Machine-learning estimates, not calculations

* ZrO2 in P21/c, Ru migration by the interstitial mechanism, monoclinic, charge +3: ML-predicted HSE06 long-range migration barrier 3.05 eV
* Si, Cu_Si–V_Si pair carrying total charge -2, diamond-cubic: surrogate r2SCAN migration barrier 1.3 eV
* zinc-blende BAs, Br_i carrying total charge +1: ML-predicted r2SCAN kinetic barrier to long-range diffusion 1.78 eV
* zinc-blende GaP, vacancy-assisted Mo on Ga sites (with V_Ga) carrying total charge 0: surrogate r2SCAN long-range migration barrier 2.29 eV